Q: What does ML-r2SCAN+rVV10 give for amorphous Se34Sb23S39W4 (remark: a learned potential made the glass)?
A: The ρ is 4.20 g/cm^3.

Task: estimate the ML-r2SCAN+rVV10 result for TcTeMo₂As₂S (P-3m1, No. 164).
Answer: estimated band gap 0.00 eV

Q: What does ML-DFT (r2SCAN) give for HfGaSb₂ (P3m1, No. 156)?
A: The shear modulus G is 31.7 GPa.

Q: What does ML-hybrid DFT (HSE06) give for Zr3TeO8 (P2/c)?
A: The static εr is 26.7.

Q: What does ML-r2SCAN on a learned potential's paths give for interstitial strontium (Srᵢ) diffusion in OsMgSrO₆ (P312, No. 149) (ion charge: 2, path: the easiest)?
A: The diffusion energy barrier is 0.63 eV.

Q: What does ML-r2SCAN+rVV10 with HSE06 band edges give for the NiSi(001)/Bi₂Se₃(0001) interface (remark: this method failed a lab check)?
A: The Ec − EF at the interface is -0.85 eV.

Task: estimate the ML-r2SCAN with HSE06's shift result for amorphous Pb44Hf30La26 oxide (remark: a learned potential made the glass; this method failed a lab check).
Answer: estimated Eg (Tauc) 3.01 eV

Q: What does ML-DFT (r2SCAN) give for V₁₃Ti₂Hf₂S₂₀ (R-3, No. 148)?
A: The ΔEf is -1.40 eV/atom.

Q: What does ML-r2SCAN+rVV10 with HSE06 band edges give for I-42m Zr3GeO8(101) on Pm-3m BaSnO3(110)?
A: The valence band lineup (Zr₃GeO₈ measured from BaSnO₃) is -0.04 eV.

Task: estimate the ML-r2SCAN on a learned potential's paths result for interstitial palladium (Pdᵢ) diffusion in Pb₄PdRh (I422, No. 97) (path: the easiest).
Answer: diffusion energy barrier 0.48 eV

Q: What does ML-r2SCAN+rVV10 give for NpInNa₂Cl₈ (P-1, No. 2)?
A: The hole effective mass is 25.2 mₑ.

Task: estimate the ML-hybrid DFT (HSE06) result for the β-dirubidium oxalate (031) surface (from the bulk band edges).
Answer: ionization potential 6.25 eV